Approximate values: calculated results with some random noise added.

Modelling F_S-v_Mo in 2H-molybdenum disulfide with approximate r2SCAN, one finds that the transition level above valence band (-1/-2) is 0.65 eV.
Based on approximate PBE0, the transition level above valence band (+2/+1) for N_O-Sr_La in A-lanthanum oxide (remark: the host may rearrange around N_O–Sr_La(+2); the host may rearrange around N_O–Sr_La(+1)) is estimated at 2.43 eV.
Based on approximate HSE06, the metastable transition level below conduction band (-1/-2) for Ca_La-H_i in rhombohedral lanthanum aluminate is estimated at about 2.15 eV.
For a system consisting of Co migration by the interstitial mechanism in SnO2 (P42/mnm, rutile, charge +3) (remark: At the highest saddle the closed shell isn't the lowest electronic state; If the spin changes on the way, to 2 unpaired electrons, the barrier in r2SCAN could be as low as 1.11 eV; If the spin changes on the way, to 2 unpaired electrons, the barrier in HSE06 could be as low as 0.92 eV; If the spin changes on the way, to 4 unpaired electrons, the barrier in r2SCAN in the smaller cell could be as low as 1.18 eV), the approximate HSE06 migration barrier (along [0 0 1]) is 2.25 eV.
Here the migration barrier (within the (1 0 0) plane) for vacancy-mediated Cl diffusion on the O sublattice in monoclinic zirconia (q=+3) is given by approximate HSE06 as 1.5 eV.
The approximate r2SCAN (VASP, relaxed, spin orbit: False) number for the segregation energy from the bulk of B_Si at the a-Hf0.50Si0.50/Si contact (plane 3, site 1, 4 Si neighbours, sample 1) is about -0.7 eV.
The approximate HSE06 + SOC prediction for the shift of the electron barrier of Ga_Si at the a-Zr0.50Si0.50/Si contact (plane 4, site 1, 4 Si neighbours, sample 1) is 0.71 eV.
For reference, the approximate PBE0 binding energy (positive if they attract) (C_O(-2) + Ge_Al(+1) → C_O–Ge_Al(-1)) for C on O's site next to Ge on Al's site in alpha-Al2O3 (R-3c) is 2.9 eV.
For La on Zr's site next to Sr on Hf's site in HfZrO4 (Pc, an ordered alloy), approximate HSE06 gives the binding energy (positive if they attract) (between neutral defects) as 0.70 eV.
If you need the energy relative to the main interface site (in place of Si, in the first atomic layer of Si) for substitutional Bi on Ge or Si sites at the Ge/Si(001) interface (areal density 1.69 × 10¹⁴ cm⁻²), approximate HSE06 gives 0.01 eV.
Note that the approximate r2SCAN+rVV10 with HSE06 band edges valence offset (film less substrate) for tetragonal CaO2(001) on top of cubic PbS(100) is about -1.9 eV.
The approximate r2SCAN+rVV10 with HSE06 band edges value of the hole barrier for the Sn(101)/1L-MoSi2N4 junction (remark: this method failed a lab check: a barrier's change between two contacts, against spectra) is about 1.29 eV.
